Rough figures, taken from calculations and perturbed at random.

Going by approximate HSE, the ΔE_seg (Si₀.₅Ge₀.₅ bulk → interface) for S substituting for Ge or Si at the Si₀.₅Ge₀.₅/Si(111) heterointerface (1.95×10¹⁴/cm²) (remark: the alloy is an ordered stand-in) should be about -0.15 eV.
Applied to the In₀.₅Ga₀.₅As/InP(001) heterojunction with an interfacial F interstitial (1.43×10¹⁴/cm²), approximate r²SCAN gives the ΔE_seg (InP bulk → interface) as about -0.15 eV.
Modelling Zn substituting for Ge or Si at the Si₀.₅Ge₀.₅/Si(001) heterointerface (1.69×10¹⁴/cm²) (remark: the alloy is an ordered stand-in) with approximate r²SCAN, one finds that the ΔE_seg (Si₀.₅Ge₀.₅ bulk → interface) is 0.0 eV.
We consider Sn substituting for Ge or Si at the Si₀.₅Ge₀.₅/Si(110) heterointerface (1.19×10¹⁴/cm²) (remark: the alloy is an ordered stand-in), for which the approximate r²SCAN ΔE_seg (Si₀.₅Ge₀.₅ bulk → interface) is about -0.03 eV.
Density functional theory with approximate HSE puts the ΔE_seg (GaN bulk → interface) for substitutional Sb on the N site at the AlN/GaN(0001) interface (2.85×10¹⁴/cm²) at about 0.03 eV.
When Sb substituting for Ge or Si at the Si₀.₇₅Ge₀.₂₅/Si(110) heterointerface (1.19×10¹⁴/cm²) (remark: the alloy is an ordered stand-in) is treated with approximate r²SCAN, the ΔE_seg (Si₀.₇₅Ge₀.₂₅ bulk → interface) is about 0.01 eV.
Applied to Se in place of As at the interface of Al0.5Ga0.5As on GaAs(001) (0.78×10¹⁴ per cm²), approximate r²SCAN gives the ΔE_seg (Al₀.₅Ga₀.₅As bulk → interface) as about 0.00 eV.
With approximate HSE, the ΔE_seg (Al₀.₂₅Ga₀.₇₅N bulk → interface) for substitutional O on the N site at the Al₀.₂₅Ga₀.₇₅N/GaN(0001) interface (2.85×10¹⁴/cm²) is about 0.0 eV.
For Pb_Ge or Pb_Si at the Si₀.₅Ge₀.₅/Ge(001) heterointerface (1.55×10¹⁴/cm²) (remark: the alloy is an ordered stand-in), approximate r²SCAN gives the ΔE_seg (Si₀.₅Ge₀.₅ bulk → interface) as about -0.12 eV.
Estimated ΔE_seg (Si₀.₇₅Ge₀.₂₅ bulk → interface) for the Si₀.₇₅Ge₀.₂₅/Si(001) interface containing Li interstitials (1.69×10¹⁴/cm²) (remark: the alloy is an ordered stand-in) (approximate HSE): about -0.05 eV.
The value we adopt for the approximate HSE ΔE_seg (Si₀.₇₅Ge₀.₂₅ bulk → interface) of Sb in place of Ge or Si at the interface of Si on Si0.75Ge0.25(001) (1.66×10¹⁴ per cm²) (remark: the alloy is an ordered stand-in) is -0.06 eV.
Approximate r²SCAN predicts the ΔE_seg (GaN bulk → interface) for substitutional As on the N site at the AlN/GaN(0001) interface (2.85×10¹⁴/cm²) to be 0.0 eV.
We consider O in place of N at the interface of In0.25Ga0.75N on GaN(0001) (2.85×10¹⁴ per cm²), for which the approximate r²SCAN ΔE_seg (GaN bulk → interface) is -0.49 eV.
The approximate HSE result for the ΔE_seg (In₀.₅Ga₀.₅As bulk → interface) of the C-for-As or C-for-P substitution at the heterointerface of In₀.₅Ga₀.₅As on (001)-oriented InP (1.43×10¹⁴/cm²) is 0.1 eV.
